Ge4NiZn (space group P4/mmm, #123) by ML-r²SCAN → smallest principal Drude plasma energy ħω_p 5.83 eV
Ba6Sr12Ge9RhO8 (space group R-3m, #166) by ML-r2SCAN+rVV10 → smallest principal Drude plasma energy ħω_p 0.33 eV